Machine-learning estimates, not calculations

BaGeO₃(001) (P2₁2₁2₁) with a WSi₂(101) (I4/mmm) overlayer was studied in ML-predicted r2SCAN+rVV10 (remark: this method failed a lab check: work of separation), where its ideal work of separation equals 0.79 J m⁻².
Within ML-predicted r2SCAN+rVV10, SrSi₆N₈(110) (Imm2) with a Li₃PO₄(110) (Pnma) overlayer is found to have an ideal work of separation of 1.58 J m⁻².
Within ML-predicted r2SCAN+rVV10, Ti₃AlC₂(0001) (P6₃/mmc) with an YB₁₂(110) (Fm3̄m) overlayer is found to have an ideal work of separation of 5.35 J m⁻².
AlF₃(112̄0) (R3̄c) with a W(110) (Pm3̄n) overlayer was studied in ML-predicted r2SCAN+rVV10 (remark: this method failed a lab check: work of separation), where its ideal work of separation equals 1.08 J m⁻².
Ca(111) on a ZrC(001) substrate was studied in ML-predicted r2SCAN+rVV10 (remark: this method has passed no lab check, and failed one on pairs that react), where its ideal work of separation equals 1.69 J m⁻².
Within ML-predicted r2SCAN+rVV10, Pm-3m SrTl(110) on Pm-3m CoAl(110) is found to have an ideal work of separation of 2.18 J m⁻².
Within ML-predicted r2SCAN+rVV10, K(110) (Im3̄m) with a NbN(100) (Fm3̄m) overlayer is found to have an ideal work of separation of 0.53 J m⁻².
Fm-3m Pt(110) on P63/mmc CaIn2P2(0001) was studied in ML-predicted r2SCAN+rVV10 (remark: this method failed a lab check: work of separation), where its ideal work of separation equals 3.23 J m⁻².
Within ML-predicted r2SCAN+rVV10, Fe(111) (Im3̄m) with a WSi₂(110) (I4/mmm) overlayer is found to have an ideal work of separation of 4.21 J m⁻².
Within ML-predicted r2SCAN+rVV10, NaRhO₂(101̄4) (R3̄m) with a WB(112) (I4₁/amd) overlayer (remark: this method failed a lab check: work of separation) is found to have an ideal work of separation of 2.39 J m⁻².
Within ML-predicted r2SCAN+rVV10, I4/m Nb4N5(001) on Pnma Sr3SiO(100) (remark: this method failed a lab check: work of separation) is found to have an ideal work of separation of 1.57 J m⁻².
Hf(0001) (P6₃/mmc) with a WC(101̄1) (P6̄m2) overlayer was studied in ML-predicted r2SCAN+rVV10, where its ideal work of separation equals 4.92 J m⁻².
Within ML-predicted r2SCAN+rVV10, Rh(001) on a W₂B(101) substrate (remark: this method has passed no lab check, and failed one on pairs that react) is found to have an ideal work of separation of 6 J m⁻².
Within ML-predicted r2SCAN+rVV10, VNi₃(112) (I4/mmm) with an InTe(111) (Fm3̄m) overlayer is found to have an ideal work of separation of 2.16 J m⁻².
W(110) (Im3̄m) with a PtIn₂(110) (Fm3̄m) overlayer was studied in ML-predicted r2SCAN+rVV10, where its ideal work of separation equals 3.68 J m⁻².
LiZn(100) (Fd3̄m) with an AuSn(101̄0) (P6₃/mmc) overlayer was studied in ML-predicted r2SCAN+rVV10, where its ideal work of separation equals 1.67 J m⁻².
Within ML-predicted r2SCAN+rVV10, LaAsTe(001) (Pnma) with an AlSb(111)B (F4̄3m) overlayer is found to have an ideal work of separation of 1.25 J m⁻².
Within ML-predicted r2SCAN+rVV10, TiW(110) (Fd3̄m) [bcc (110)] with a Bi(011̄2) (R3̄m) overlayer is found to have an ideal work of separation of 2.51 J m⁻².
Within ML-predicted r2SCAN+rVV10, V(110) on a β-gallia-type Ga₂O₃(010) substrate (remark: this method failed a lab check: a work of adhesion's change between two substrates) is found to have an ideal work of separation of 3.91 J m⁻².
Within ML-predicted r2SCAN+rVV10, Fd-3m LuIr2(100) on F-43m InP(100) (remark: this method failed a lab check: work of separation) is found to have an ideal work of separation of 3.25 J m⁻².
Ta₃B₂(110) (P4/mbm) with a NiTe₂(0001) (P3̄m1) overlayer was studied in ML-predicted r2SCAN+rVV10, where its ideal work of separation equals 2.58 J m⁻².
Bi₂TeO₆(010) (Cmce) with an YZn(100) (Pm3̄m) overlayer was studied in ML-predicted r2SCAN+rVV10 (remark: this method failed a lab check: work of separation), where its ideal work of separation equals 6.64 J m⁻².
Within ML-predicted r2SCAN+rVV10, P6/mmm BaAg5(10-10) on I4/mcm BaTe2(100) (remark: this method failed a lab check: work of separation) is found to have an ideal work of separation of 1.6 J m⁻².
Within ML-predicted r2SCAN+rVV10, Si(111) (Fd3̄m) with a SrZnF₄(112) (I4₁/a) overlayer is found to have an ideal work of separation of 1.62 J m⁻².
Within ML-predicted r2SCAN+rVV10, CuCrO₂(11̄02) (R3̄m) with an InGaAs₂(100) (P4̄m2) [zincblende (110)] overlayer is found to have an ideal work of separation of 0.7 J m⁻².
Fm-3m Ag(100) on Fm-3m PbSe(111) was studied in ML-predicted r2SCAN+rVV10 (remark: this method failed a lab check: work of separation), where its ideal work of separation equals 0.63 J m⁻².
Within ML-predicted r2SCAN+rVV10, LaN(100) (Fm3̄m) with a Mo(110) (Im3̄m) overlayer (remark: this method failed a lab check: work of separation) is found to have an ideal work of separation of 2.4 J m⁻².
I-4 Ni3P(110) on Cmcm YGe(010) was studied in ML-predicted r2SCAN+rVV10, where its ideal work of separation equals 2.58 J m⁻².
F-43m InAs(100) on Fm-3m GeTe(110) was studied in ML-predicted r2SCAN+rVV10, where its ideal work of separation equals 0.56 J m⁻².
Within ML-predicted r2SCAN+rVV10, Fd-3m YRh2(111) on Fm-3m K2O(111) (remark: this method failed a lab check: work of separation) is found to have an ideal work of separation of 1.56 J m⁻².
Within ML-predicted r2SCAN+rVV10, Pm-3m LaPd3(100) on P-3m1 Ta2C(01-11) is found to have an ideal work of separation of 3.87 J m⁻².
Within ML-predicted r2SCAN+rVV10, SnF₄(001) (I4/mmm) with a BiOBr(001) (P4/nmm) overlayer is found to have an ideal work of separation of 0.23 J m⁻².